# Approximate values from a learned model for possibly hypothetical materials (not simulated directly)

When orthorhombic NiPd₃Si₄ in Pmc2₁ is calculated with ML-r2SCAN meta-GGA, the luminous transmittance T_lum for a 10 nm thin film is 24.7 %.

When BaCaSi2P4 in I-4 is calculated with ML-r2SCAN meta-GGA, the intensity of the strongest infrared line is 1478 km/mol.

We ran ML-r²SCAN shifted to the HSE06 gap on rhombohedral La₆TcO₁₂ in R3̄ and found that its birefringence at 589 nm is 0.085.

When monoclinic SrHfSnO₅ in P2₁/m is calculated with ML-r2SCAN meta-GGA, the estimated direct gap E_g^dir is 3.67 eV.